Crystal	Symmetry	Theory	Result
NaTbS2	R-3m, rhombohedral	ML-r2SCAN+rVV10 shifted to the HSE06 gap	direct-transition absorption onset at α = 10 × 10⁴ cm⁻¹ 4.04 eV
Ba2SrBr6	P-62m	ML-r²SCAN	r2SCAN band gap before spin-orbit correction 4.59 eV